Machine-learning estimates, not calculations

LaRh(111) [Cmcm]/CsF(100) [Fm-3m]
functional: ML-predicted r2SCAN+rVV10
remark: this method failed a lab check: work of separation
work of separation: 0.58 J/m²